Machine-learned estimates follow: all values approximate what the named method would give, and none is a calculation or measurement. Some random noise has been added.

For one O atom in an interstitial position with one Nb atom in an interstitial position as its nearest neighbour in fluorite CaF2 (remark: all defects neutral), the defect-pair binding energy expected from ML-HSE06 is about 8.0 eV.
What does ML-HSE06 give for the trapping energy (energy released when the neutral cluster binds one more neutral interstitial) of silicon containing the Hf_i defect attached to the dopant-decorated vacancy SV? 3.07 eV.
When the V(110)/Mn5Si3-type Ti5Si3(10-10) boundary decorated with an amount of Cl equivalent to 0.58 ML (remark: this method has passed no lab check, and failed one on pairs that react) is treated with ML-r2SCAN+rVV10, the relaxed film-substrate work of separation is 0.37 J/m2.
For a complex of a single vanadium interstitial and an interstitial vanadium atom at nearest-neighbour separation in SiGe (F-43m) (remark: all defects neutral), ML-HSE06 gives the pairwise binding energy as 1.3 eV.
At the ML-HSE06 level, the pair binding energy for zinc-blende ZnS with a single N atom replacing S sitting right next to P substituting for S (remark: all defects neutral) is 0.72 eV.
Method: ML-r2SCAN; property: dopant segregation energy (best interface site relative to the semiconductor interior, negative if the interface is preferred); structure: an extra Sc atom between lattice sites at the NbCo2Ga (relaxed from COD 1524143)/Si(001) interface (remark: an idealized interface); value: -3.8 eV.
Result for a layer of V(110) on a substrate of TiO2(100) (rutile structure) with Cr at an areal density of 7.4 nm^-2 sandwiched between them (remark: not checked against measurements), ML-r2SCAN level, relaxed separation work: 2.4 J/m2.
For the Sb-on-C substitution next to P on the C sublattice in 4H-SiC, ML-HSE06 gives the pair dissociation energy (energy needed to split the neutral pair into isolated neutral defects) as about 0.6 eV.
The entry for the La5Si3 (relaxed from COD 1531377)/Si(001) interface with Zn occupying one Si site (remark: an idealized interface) records the ML-r2SCAN interfacial segregation energy as -1.7 eV.
The predicted pairwise binding energy for La at a site normally held by Ge with the Be-on-Si substitution as its nearest neighbour in SiGe, ordered as zinc blende (the real alloy is random) (remark: all defects neutral), using ML-HSE06, is 1.64 eV.
With the ML-r2SCAN functional, the dopant segregation energy (positive if the dopant prefers the semiconductor interior to every interface site) for the CaSi/Ge(001) interface with a single Sn atom replacing Ge (remark: an idealized interface) works out to about -0.1 eV.
For SiGe (F-43m) containing Be at a site normally held by Si and the Re-on-Si substitution as nearest neighbours, ML-HSE06 gives the neutral-pair binding energy (positive when the pair is more stable than its separate neutral parts) as 0.6 eV.
Q: What is the ML-r2SCAN work of separation after relaxation for NiAl(110)/Sc2O3(110) (bixbyite structure) with H at a coverage of 0.75 ML between film and substrate (remark: not checked against measurements)? A: about 0.42 J/m2.
With exchange and correlation described by ML-HSE06, the defect-pair binding energy (all species neutral, positive for attraction) for the Nb_Si substitutional defect paired with a single Sc atom replacing Si at nearest-neighbour distance in 3C-SiC is about 1.9 eV.
Density functional theory with ML-HSE06 puts the pair binding energy for the nearest-neighbour pair of a single La atom replacing Ge and vanadium occupying one Ge site in SiGe, ordered as zinc blende (the real alloy is random) (remark: all defects neutral) at about 2.0 eV.
Within the ML-HSE06 approximation, the neutral-pair binding energy (positive when the pair is more stable than its separate neutral parts) for 3C-SiC containing a single Hf interstitial and a single Au interstitial as nearest neighbours takes the value 2.84 eV.
For the binding energy of the Ag_i defect and the Li interstitial in adjacent positions in the Ge (Fd-3m) lattice (remark: all defects neutral), ML-HSE06 yields about 0.9 eV.
For a system consisting of the nearest-neighbour configuration of the Co_Hf substitutional defect and one Sr atom in place of a host Hf atom in HfO2 (P21/c) (remark: all defects neutral), the ML-HSE06 defect-defect binding energy is about 0.5 eV.
